# A fitted model's guesses

ML-GW (G0W0 from r2SCAN) run on Cu2In6ZnGeS13 (P-1) finished: predicted band-gap energy = 1.2 eV
ML-HSE run on Sn2V2Mg2CaBr6Cl8 (P1) finished: predicted band-gap energy = 3.3 eV
ML-HSE run on In5LaI8 (I-4) finished: predicted band-gap energy = 2.5 eV
ML-DD-RSH-CAM with spin-orbit coupling run on NaSbO2 (Cc) finished: predicted band-gap energy = 3.9 eV
ML-HSE run on Rb3SbO4 (P4/n) finished: predicted band-gap energy = 4.1 eV
ML-HSE run on BaC2TeO6 (R-3) finished: predicted band-gap energy = 3.6 eV
ML-HSE run on PdHfAs (P-62m) finished: predicted band-gap energy = 0.0 eV
an ML model of an optimally tuned hybrid with spin-orbit coupling run on TaSbO5 (C2/c) finished: predicted band-gap energy = 5.0 eV
ML-HSE run on WAlLaO6 (P312) finished: predicted band-gap energy = 4.5 eV
ML-HSE run on KCrP2O5S2 (C2) finished: predicted band-gap energy = 3.7 eV
ML-HSE run on MgPbBr4 (R-3m) finished: predicted band-gap energy = 3.9 eV
ML-HSE run on NiY6Sb2 (P-62m) finished: predicted band-gap energy = 0.0 eV